Machine-learning estimates, not calculations

We ran estimated HSE06 on a nearest-neighbor pair of a nickel interstitial and a molybdenum atom occupying an aluminum site in rhombohedral LaAlO3 (R-3c) and found that its energy gain upon Mo_Al(+3) + Ni_i(+2) → Mo_Al–Ni_i(+5) is -0.91 eV.
We ran ML-HSE06 on boron at a germanium site next to an extra, interstitial copper atom in diamond-cubic Ge (Fd-3m) and found that its binding energy of the neutral pair is 1.13 eV.